Estimated by a model fitted to DFT

Task: estimate the estimated r2SCAN+rVV10 result for cubic YZn(100) on tetragonal Ba4As2O(110) (remark: this method failed a lab check: work of separation).
Answer: work of separation W_sep 1.1 J/m2

Task: estimate the estimated r2SCAN+rVV10 result for tetragonal TaP(101) on hexagonal Ti(10-11).
Answer: work of separation W_sep 4.87 J/m2

Task: estimate the estimated r2SCAN+rVV10 result for orthorhombic ZrTe5(010) on rhombohedral NaErS2(10-11) (remark: this method failed a lab check: work of separation).
Answer: work of separation W_sep 0.36 J/m2

Q: What does estimated r2SCAN+rVV10 give for monoclinic Pt3Si(11-1) on H-phase Ti2AlN(0001)?
A: The work of separation W_sep is 5.32 J/m2.

Q: What does estimated r2SCAN+rVV10 give for Fm-3m Cu(110) on Fm-3m CaF2(110) (remark: this method failed a lab check: work of separation)?
A: The work of separation W_sep is 0.61 J/m2.

Q: What does estimated r2SCAN+rVV10 give for H-phase Ti2AlN(0001) on tetragonal AgGaSe2(103) (remark: this method failed a lab check: work of separation)?
A: The work of separation W_sep is 3.2 J/m2.

Task: estimate the estimated r2SCAN+rVV10 result for tetragonal NbRu(101) on TaN(11-20) (P-6m2).
Answer: work of separation W_sep 4.23 J/m2

Task: estimate the estimated r2SCAN+rVV10 result for Fm-3m Au(100) on P-3m1 CaMg2Sb2(0001) (remark: this method failed a lab check: work of separation).
Answer: work of separation W_sep 1.54 J/m2